Estimated by a model fitted to DFT

Within ML-predicted r2SCAN+rVV10, Im$\bar{3}$m K(111)/P4/mmm CuAu(101) is found to have a work of separation of 1.27 J/m2.

P-3m1 ZrSe2(0001) on P63mc ZnS(0001)A was studied in ML-predicted r2SCAN+rVV10, where its work of separation equals 0.15 J/m2.